Approximate values: calculated results with some random noise added.

In approximate HSE06 hybrid DFT, the relative energy when substituting for Si in the bulk-like region of Si (main interface site = 0) associated with the Si0.75Ge0.25/Si(001) heterojunction with Sb on an interfacial Ge or Si site (1.69×10¹⁴ per cm²) (remark: the alloy is an ordered stand-in) is 0.05 eV.
Turning to Zn_i diffusion in anatase TiO2 (q=+2), the approximate HSE06 hybrid DFT ΔE_m for 3D migration amounts to 0.79 eV.
[approximate r2SCAN meta-GGA] The solute segregation energy at the strongest trapping site for the Re impurity in Pt at T = 500 K is 0.05 eV.
Approximate r2SCAN+rVV10 with HSE06 band edges predicts the conduction band discontinuity ΔE_c (positive if higher in Si) for Fd-3m Si(100) on Pnma Ba3GeO(010) to be 0.9 eV.
As for an In0.625Al0.375As0.375Sb0.625/GaSb heterostructure on a (001) GaSb substrate, the conduction band discontinuity ΔE_c (positive if higher in GaSb) with approximate HSE06 + SOC comes out at 0.18 eV.
When the interface of Ge on Si0.25Ge0.75(001) (remark: the alloy is an ordered stand-in) is treated with approximate HSE06 hybrid DFT, the conduction band discontinuity ΔE_c (positive if higher in Ge) is about 0.1 eV.
